Surrogate-model predictions

| Compound | Method | Remark | W_sep [J m⁻²] |
|---|---|---|---|
| orthorhombic SrSn(111) on top of cubic SrTe(100) | surrogate r2SCAN+rVV10 | this method failed a lab check: work of separation | 0.45 |
| Fm-3m Pb(111) on Pmmn RuB2(100) | surrogate r2SCAN+rVV10 | - | 1.81 |
| orthorhombic Y3Ge5(001) on top of orthorhombic YGe3(010) | surrogate r2SCAN+rVV10 | - | 2.25 |
| cubic Cu3Au(100) on top of cubic HoTl(100) | surrogate r2SCAN+rVV10 | - | 3.17 |
| TaN(11-20) [P-6m2] on top of delafossite PtCoO2(01-12) | surrogate r2SCAN+rVV10 | - | 2.9 |
| hexagonal C(0001) on top of wurtzite-stannite Cu2MgSiS4(010) | surrogate r2SCAN+rVV10 | this method failed a lab check: work of separation | 0.27 |
| cubic LiZn(110) on top of cubic LaTe(100) | surrogate r2SCAN+rVV10 | - | 1.01 |
| cubic YSe(100) on top of hexagonal MoSe2(0001) | surrogate r2SCAN+rVV10 | this method failed a lab check: work of separation | 0.64 |
| P4/mmm TaRu(110) on Fm-3m HfC(100) | surrogate r2SCAN+rVV10 | - | 3.75 |
| Pnma Nb2C(100) on Pnnm FeAs2(010) | surrogate r2SCAN+rVV10 | this method failed a lab check: work of separation | 2.68 |
| Pnma Cr3C(001) on P21/m TiS3(001) | surrogate r2SCAN+rVV10 | this method failed a lab check: work of separation | 4.74 |
| CaCu5-type ThIr5(10-10) on top of cubic TaN(100) | surrogate r2SCAN+rVV10 | - | 4 |
| hexagonal Hf5Al3N(10-10) on top of cubic Rb2S(110) | surrogate r2SCAN+rVV10 | this method failed a lab check: work of separation | 0.93 |
| cubic ZrRu(111) on top of face-centered cubic Au(110) | surrogate r2SCAN+rVV10 | - | 3.72 |
| cubic ZrC(100) on top of cubic HoTe(100) | surrogate r2SCAN+rVV10 | - | 1.23 |
| hexagonal BaNiO3(11-20) on top of tetragonal CaO2(001) | surrogate r2SCAN+rVV10 | - | 0.92 |
| cubic ErSb(100) on top of tetragonal AcOCl(001) | surrogate r2SCAN+rVV10 | this method failed a lab check: work of separation | 0.83 |
| Pm-3m VIr3(110) on I4/mmm NbPd3(001) | surrogate r2SCAN+rVV10 | - | 5.8 |
| rhombohedral IrF3(10-11) on top of cubic SrTe(100) | surrogate r2SCAN+rVV10 | - | 1.51 |
| tetragonal TiAlN2(110) [rock salt (100)] on top of cubic TiPtGe(100) | surrogate r2SCAN+rVV10 | this method failed a lab check: work of separation | 1.86 |
| cubic Nb3Pt(110) on top of orthorhombic BaMgF4(010) | surrogate r2SCAN+rVV10 | this method failed a lab check: work of separation | 1.15 |
| trigonal PtSe2(0001) on top of trigonal La2O2Se(01-11) | surrogate r2SCAN+rVV10 | this method failed a lab check: work of separation | 0.43 |
| cubic HoTl(110) on top of cubic LaRh2(110) | surrogate r2SCAN+rVV10 | - | 3.14 |
| cubic MgTe2(110) on top of NaCl-type TbN(100) | surrogate r2SCAN+rVV10 | - | 0.68 |